Learned estimates of DFT results.

ZnGeC [P6̄m2] was studied in ML-r2SCAN, quasi-harmonic to first order, where its r2SCAN-calculated average linear thermal expansivity at T = 300 K equals 11.7 ppm/K. The (111̄) surface plane of Al₂Ca₃Se₆ [C2/c] (from the bulk band edges) was studied in ML-r2SCAN+rVV10, where its ionization potential equals 5.45 eV. Within ML-r2SCAN+rVV10 with HSE06 band edges, the hexagonal Re(101̄0)/trirutile MgSb₂O₆(100) interface (remark: this method failed a lab check) is found to have a Schottky barrier height for electrons of -0.20 eV. Within ML-r²SCAN, YRh₅/AlP(001) is found to have an areal energy density of the interface of -0.88 J m⁻². Au₂BaGeSe₄ [C222₁] (at 300 K) was studied in ML-r2SCAN+rVV10, where its isotopically pure κph equals 0.86 W m⁻¹ K⁻¹. The (11-3) surface of BaY2CoO5 [Pnma] was studied in ML-r2SCAN+U+rVV10, where its surface energy per unit area equals 1.34 J m⁻². Within ML-r2SCAN+rVV10, the (001) surface of ZnCo4S5 [I-4m2] is found to have a surface energy per unit area of 0.96 J m⁻². Within ML-r2SCAN+rVV10, aluminum titanium oxynitride glass (Ti/(Al+Ti) = 0.13, N/(N+O) = 0.19) (remark: a learned potential made the glass) is found to have a Young's modulus of 171 GPa. Within ML-r2SCAN+rVV10 with HSE06 band edges, Cu(111) on BAs(110) (zinc blende structure) is found to have a Schottky barrier height for electrons of 1.46 eV. Ta₂ZnCuO₇ [Pc] was studied in ML-r2SCAN+U, where its predicted E_gap equals 2.02 eV. The (0001) surface of LiMgPd3RuPt2 [P-6m2] was studied in ML-RPBE, where its ΔE_CO* (RPBE) equals -1.43 eV. The (110) surface plane of Cu₁₀Zr₇ [Cmce] was studied in ML-r²SCAN, where its work function equals 3.84 eV. phosphorus tantalum oxynitride glass (Ta/(P+Ta) = 0.29, N/(N+O) = 0.5) was studied in ML-r2SCAN+rVV10 (remark: a learned potential made the glass), where its formation energy E_f equals -1.71 eV per atom. Within ML-r²SCAN, Li₁₈GeAu₄ [P6₃] is found to have a predicted E_gap of 0.00 eV. Within ML-DD-RSH-CAM, the F_O defect in beta-TeO₃ (remark: further charges may be stable) is found to have a donor level (+1/0) above Ev of 3.98 eV. InSe₂ [Pa3̄] was studied in ML-r²SCAN (remark: without LO-TO splitting), where its maximum zone-center phonon frequency (no LO-TO splitting) equals 216 1/cm. SnLiP [R3m] was studied in ML-HSE06, where its predicted E_gap equals 0.91 eV. Ba₉Zn₄Si₁₂Ni₈ [C2/m] was studied in ML-r²SCAN, where its plasma frequency equals 2.47 eV. Within ML-r²SCAN, Os₁₆Sn₃Sc₃Hf₂ [Cmcm] is found to have an incompressibility of 253 GPa. Within ML-r²SCAN, TcRbF₈ [P4/nmm] is found to have an effective mass of electrons of 11.1 m0. the B1 HoS(100)/rhombohedral RbErO₂(101̄4) interface was studied in ML-r2SCAN+rVV10 with HSE06 band edges (remark: this method failed a lab check; 4f levels left out), where its Schottky barrier height for electrons equals 0.55 eV. Within ML-HSE06+SOC, Si0.53125Ge0.46875/Ge on GaAs(110) (remark: this method failed a lab check) is found to have a CBO (Ge relative to Si₀.₅₃₁₂₅Ge₀.₄₆₈₇₅) of 0.16 eV. Within ML-HSE06+SOC, Hg₀.₆₂₅Zn₀.₃₇₅S₀.₁₈₇₅Se₀.₈₁₂₅/AlAs₁₋ₓSbₓ (x = 0.625) on a (110) GaAs₀.₄₃₇₅Sb₀.₅₆₂₅ substrate (remark: this method failed a lab check) is found to have a CBO (AlAs₀.₃₇₅Sb₀.₆₂₅ relative to Hg₀.₆₂₅Zn₀.₃₇₅S₀.₁₈₇₅Se₀.₈₁₂₅) of 1.30 eV. Within ML-r2SCAN+U, the (110) surface plane of MoNiO₃ [P4₂/nmc] (from the bulk band edges) is found to have an ionization potential of 5.71 eV.